Output of a DFT surrogate for possibly hypothetical materials:

monoclinic SnBeAsP in Cc, No. 9
functional: ML-r²SCAN
average energy of the polar longitudinal-optic modes: 37 meV

monoclinic GeMo2O6 in Cc, No. 9
functional: ML-r2SCAN+SOC
electronic band gap at the r2SCAN+SOC level: 0.5 eV

rhombohedral InCd2AlP2Se2 in R3m, No. 160
functional: ML-r2SCAN+rVV10 and r2SCAN
polaronic binding energy of a hole: 22 meV

orthorhombic CoVCa2 in Cmcm, No. 63
functional: ML-r²SCAN
reflectivity for light of wavelength 450 nm: 52 %

tetragonal Ag4PdSr2Si3 in P-4m2, No. 115
functional: ML-r²SCAN
reflectivity for light of wavelength 633 nm: 59 %

orthorhombic Ho2PbTe4 in Pmn2_1, No. 31
functional: ML-r²SCAN
polaron-renormalized hole effective mass: 0.5 m0

InGaP2(112) [zincblende (110)]/gadolinium orthogallate (100) heterojunction
functional: ML-r2SCAN+rVV10 with HSE06 band edges
remark: 4f levels left out
conduction band step from GdGaO3 to InGaP2: -0.8 eV

rhombohedral Al2Mo3Zr3 in R32, No. 155
functional: ML-r²SCAN
spin polarisation of the current: 0 %

tetragonal Ba5Sb2N5 in P4/ncc, No. 130
functional: ML-r²SCAN
energy width ΔE of the hyperbolic window: 0.13 eV

hexagonal Cr3Ca5O12Cl in P6_3, No. 173
functional: ML-r2SCAN+U shifted to the HSE06 gap
direct optical absorption onset E_onset at 10 μm⁻¹: 4.0 eV

Sr2PO3N in Pnma, Sr vacancy, in the growth that favours it most
functional: ML-r2SCAN with HSE06 band edges
remark: further charges may be stable
formation energy (charge +1, Fermi level at VBM): 3.9 eV

monoclinic GaCdAu2Ti in P2_1/m, No. 11
functional: ML-r²SCAN
product of resistivity and mean free path: 24 ×10⁻¹⁶ Ω m²

triclinic Ni7Fe25AsO46 in P1, No. 1
functional: ML-r2SCAN+U
bulk modulus (K): 192 GPa

Sr3Ca2Y10O20 in P21/c, at 300 K
functional: ML-r²SCAN
median lifetime of heat-carrying phonons: 8 ps

cubic ordered BeSe0.25S0.75 in P-43m, No. 215
functional: ML-r²SCAN
high-frequency edge of the phonon DOS: 663 cm-1

rhombohedral In3Cu8Ca in R3m, No. 160
functional: ML-r²SCAN
free-carrier plasma energy without interband screening: 5.0 eV

orthorhombic Ru2NbN6F9 in Pccn, No. 56
functional: ML-r2SCAN+SOC
spin-orbit-induced spin splitting in the conduction band: 0 meV

tetragonal BeY2Si2 in P4/mbm, No. 127
functional: ML-r²SCAN
reflectivity for light of wavelength 450 nm: 48 %

triclinic Ni13Mg2Ca3 in P-1, No. 2
functional: ML-r²SCAN
average sound velocity: 3.4 km s⁻¹

Co2NiSi3 in P4/mmm
functional: ML-r²SCAN
average sound velocity: 4.1 km s⁻¹

tetragonal MoSbO4 in P-42_1m, No. 113
functional: ML-r2SCAN+U
maximum on-site magnetic moment: 1.3 μB

tetragonal Cu2MgY2 in P4/mbm, No. 127
functional: ML-r²SCAN
percentage of solar radiation absorbed by an opaque slab: 36 %

tetragonal Tl2Cu2Zr3 in I4/mmm, No. 139
functional: ML-r²SCAN
resistivity–mean free path product along the best axis: 14 ×10⁻¹⁶ Ω m²

tetragonal Tl2RbF3 in I4/mmm, No. 139
functional: ML-r2SCAN shifted to the HSE06 gap+SOC
ordinary refractive index at 589 nm: 1.9